Machine-learning estimates, not calculations

Calculations on Cr_i-C_O in alpha-quartz silicon(IV) oxide (P3_221) with ML-predicted HSE06 yield a pair binding energy for EF at midgap (> 0 is attractive) of 2.77 eV. Calculations on Ti_Hf-Cd_Hf in ordered Hf0.5Zr0.5O2 (Pc) (ordered mixed crystal) with ML-predicted HSE06 yield a pair binding energy for neutral defects (> 0 is attractive) of 0.39 eV. With surrogate HSE06, we obtain for a vacancy of Al next to interstitial Li in zinc-blende AlAs (F-43m) a pair binding energy for V_Al[-1] + Li_i[+1] ⇌ (V_Al-Li_i)[0] (> 0 is attractive) of 0.85 eV. With ML-HSE06, we obtain for Cd on Ga's site next to interstitial F in zinc-blende GaAs (F-43m) a pair binding energy for neutral defects (> 0 is attractive) of 0.69 eV.